# Properties predicted by machine learning for real and hypothetical materials (not simulated directly)

[ML-r2SCAN+U shifted to the HSE06 gap] potassium manganese oxide KMnO2 in #12: birefringence at long wavelengths = 0.30
[ML-r2SCAN meta-GGA] intermetallic Al3CrGa3 in #62: net moment = 0.000 μB/atom
[ML-r2SCAN meta-GGA] Rh2Pd14Sn8Al8HfBa7 in #143: interband ε2 (1.5 eV) = 18.6
[ML-r2SCAN meta-GGA] GaY3Li2Ra2Te3S6 in #2: vibrational free energy (600 K) = -167 meV/atom
[ML-r2SCAN meta-GGA] intermetallic ScMnPd2 in #139: permittivity at 633 nm (ε1) = -0.1
[ML-r2SCAN+U+rVV10 and HSE06] InGeVF6 in P1: size of hydrostatic d = 16.50 pC/N
[ML-r2SCAN+rVV10] anti-ThCr2Si2-type Gd2BiO2(101)/fcc Th(111): contact potential = -0.15 eV
[ML-r2SCAN meta-GGA] iron rhodium iridium germanide FeRhIrGe in #119: cohesive energy with spin-orbit coupling = 5.29 eV/atom